Rough figures, taken from calculations and perturbed at random

crystal & system & theory & ε(-1/-3) − E_V [eV] \\
\hline
polar orthorhombic HfO2 & vacant O site immediately neighbouring La at a site normally held by Hf & approximate HSE06 & 5.8 \\